Predictions of a model fitted to DFT for materials that may not exist (not first-principles results):

Within ML-HSE06 + spin-orbit coupling, GaN/In0.1875Al0.3125Ga0.5N on ZnO(10−10) (remark: this method failed a lab check) is found to have a CBM of the second layer relative to the first layer of -0.12 eV. Within ML-r2SCAN, the (10-12) surface of cobalt ruthenium boride (Co2RuB3) (space group #189) is found to have a γ_surf of 2.44 J/m^2. SrCaCdP2 (space group Cmc21) was studied in ML-r2SCAN+rVV10, where its m_h equals 0.49 m_e. LiNb3O8 (space group Cm) (at 300 K) was studied in ML-r2SCAN, where its κ_L (isotopically pure) equals 3.4 W/m·K.